Estimated by a model fitted to DFT

* monoclinic HfO2, Cd on Hf's site next to Se on O's site: ML-estimated HSE06 equilibrium binding energy at the conduction band's bottom 0.65 eV
* theta-Al2O3, Mo on the Al sublattice in the first coordination shell of substitutional Ta on the Al site: ML-HSE06 complex binding energy, Mo_Al(-1) + Ta_Al(0) → Mo_Al–Ta_Al(-1) 1.15 eV
* TiO2, +1 state of interstitially diffusing Ga, rutile: ML-predicted r2SCAN migration barrier 0.87 eV
* wurtzite AlN, 1NN complex of the Mg-on-Al substitution with the C-on-Al substitution: ML-HSE06 (remark: shallow levels aren't counted) ε(+1/0) referenced to the valence band edge 0.89 eV
* wurtzite GaN, interstitial Be next to interstitial Ga: ML-HSE06 pair binding energy at total charge +5 -2.05 eV
* α-quartz SiO2 [P3221], Ca substituting for Si paired with S on the O site: ML-HSE06 neutral binding energy 3.74 eV
* quartz-type GeO2, interstitial Fe atom [+1]: surrogate r2SCAN rate-limiting migration barrier 0.25 eV
* In0.5Ga0.5As, with In and Ga in alternate (001) planes (the real alloy is mostly random), Ge replacing an In atom next to a Se_As substitution: surrogate HSE06 binding energy for Ge_In(+1) + Se_As(+1) → Ge_In–Se_As(+2) -0.53 eV
* diamond, single Sn atom replacing C in the first coordination shell of an interstitial F atom: surrogate HSE06 (remark: shallow levels aren't counted) E_C − ε(0/-1) 4.3 eV
* ZrO2, interstitial Mn atoms [+1], monoclinic: ML-r2SCAN migration barrier 2.87 eV
* periclase (MgO), P on Mg's site next to Sc on Mg's site: surrogate HSE06 energy gain upon P_Mg(+1) + Sc_Mg(+1) → P_Mg–Sc_Mg(+2) -0.07 eV
* wurtzite ZnO, Al_Zn-F_i complex: estimated HSE06 pair binding energy at total charge +1 0.23 eV